tetragonal BaHBr (barium hydride bromide) (space group P4/nmm, No. 129) / ML-hybrid DFT (HSE06) / high-frequency dielectric constant 3.63
rhombohedral Sr3BiScO6 (space group R-3c, No. 167) / ML-hybrid DFT (HSE06) / high-frequency dielectric constant 4.23
monoclinic CuV3O8 (space group P21/c, No. 14) / ML-DFT (r2SCAN) / high-frequency dielectric constant 8.7
orthorhombic Sc3O4Br (space group Cmcm, No. 63) / ML-DFT (r2SCAN) / high-frequency dielectric constant 4.04